These calculated values have been blurred a little, so none is exact

| formula | space group | case | theory | remark | result |
|---|---|---|---|---|---|
| hexagonal La2O3 | P-3m1 | N on O's site next to a vacancy of O | approximate DFT-HSE06 | a level of N_O–v_O may be missing | transition level below conduction band (+1/0) 1.7 eV |
| beta-Ga2O3 | C2/m | Ca on Ga's site next to a vacancy of Ga | approximate DFT-HSE06 | Ca_Ga–v_Ga(-3) may not be converged; Ca_Ga–v_Ga(-4) may not be converged; Ca_Ga–v_Ga can rearrange into a lower defect | transition level below conduction band (-3/-4) 1.8 eV |
| cubic diamond (C) | - | aluminum-arsenic pair (Al_C–As_C) | approximate DFT-HSE06 | - | transition level below conduction band (+1/0) 4 eV |
| alpha-quartz SiO2 | P3221, No. 154 | oxygen–silicon divacancy (V_O–V_Si) | approximate DFT-HSE06 | - | transition level below conduction band (0/-1) 3.54 eV |
| diamond-cubic Ge | Fd-3m, No. 227 | sulfur-vacancy complex (S_Ge–V_Ge) | approximate DFT-HSE06 | - | transition level below conduction band (-1/-2) 0.73 eV |
| alpha-Al2O3 | - | zirconium-hydrogen pair (Zr_Al–H_i) | approximate DFT-HSE06 | - | transition level below conduction band (+2/0) 3.42 eV |
| 3C-SiC | F-43m, No. 216 | silicon vacancy | approximate DFT-HSE06 | v_Si can rearrange into a lower defect | transition level below conduction band (0/-1) 1.64 eV |
| monoclinic HfO2 | P21/c, No. 14 | nitrogen-copper pair (N_O–Cu_i) | approximate DFT-HSE06 | - | transition level below conduction band (+4/+2) 4.28 eV |